ML estimates for possibly hypothetical materials:

compound	space group	case	functional	valence band maximum below the vacuum level [eV]
Zn₃(AsO₄)₂	P2₁/c	(011) surface plane	ML-r2SCAN meta-GGA	7.84
Li₂SnO₂	P1̄	(011) surface plane	ML-r2SCAN+rVV10	4.53
Au3B7O13Cl	F-43c	(110) surface	ML-r2SCAN meta-GGA	6.77
Na4ZnWO6	C2/m	(11-1) surface	ML-r2SCAN+rVV10	4.44
SrGaSc₂GeN₅	P2₁	(101) surface plane	ML-r2SCAN meta-GGA	3.93
Y₂O₂(CN₂)	P3̄m1	(0001) surface plane	ML-r2SCAN meta-GGA	6.05
Na₂GaAlS₄	I4̄2m	(110) surface plane	ML-r2SCAN meta-GGA	4.38
Ga2O3	Immm	(013) surface	ML-r2SCAN meta-GGA	7.49
BaPo	Fm-3m	(331) surface	ML-r2SCAN+rVV10	4.30
ZnNbF6	P63/mmc	(20-23) surface	ML-r2SCAN+rVV10	5.11
Li₂CdGeSeS₃	Pmn2₁	(110) surface plane	ML-r2SCAN meta-GGA	6.05
Sr4Ca9Cd4O17	P4/mmm	(105) surface	ML-r2SCAN meta-GGA	3.71
Ca₃Ga₃SbGe₂O₁₄	P321	(101̄0) surface plane	ML-r2SCAN meta-GGA	6.89
CsKSeS	P3m1	(0001) surface plane	ML-r2SCAN+rVV10	2.79
GdTiTaO6	Pna21	(110) surface	ML-r2SCAN meta-GGA	6.69
Sc₂InN₃	P4̄m2	(001) surface plane	ML-r2SCAN+rVV10	4.43
LiCuCdSnS₄	P2₁/c	(120) surface plane	ML-r2SCAN meta-GGA	5.24
Mg₂₄AsN₁₅	R3̄	(404̄1) surface plane	ML-r2SCAN meta-GGA	3.50
CuIn₅Se₈	P4̄2m	(001) surface plane	ML-r2SCAN+rVV10	5.79
Sc₂SnO₅	Pnnm	(110) surface plane	ML-r2SCAN meta-GGA	7.12
Ga₂Ge₂O₇	C2/c	(001) surface plane	ML-r2SCAN meta-GGA	7.92
K₂AgNbS₄	Fddd	(001) surface plane	ML-r2SCAN meta-GGA	5.04
RbTlF₄	I4₁/a	(001) surface plane	ML-r2SCAN+rVV10	8.50
CaS	Cmcm	(010) surface	ML-r2SCAN+rVV10	4.84
SrFe₂S₄	Cccm	(011) surface plane	ML-r2SCAN meta-GGA	6.08
K₄FeO₄	P1̄	(102) surface plane	ML-r2SCAN+U+rVV10	2.73
KGaGeS₄	P2₁	(102̄) surface plane	ML-r2SCAN+rVV10	5.62
Rb₂CaMnO₄	I4̄2m	(001) surface plane	ML-r2SCAN+rVV10	2.38
Ag8GaRh7S16	C2/m	(31-2) surface	ML-r2SCAN meta-GGA	5.37
ZnMn2(PO4)2·H2O	P21/c	(110) surface	ML-r2SCAN+U	6.20
SrPbCl₄	P2₁2₁2₁	(101) surface plane	ML-r2SCAN+rVV10	7.22
CsOsO₄	Pbcn	(010) surface plane	ML-r2SCAN+rVV10	4.32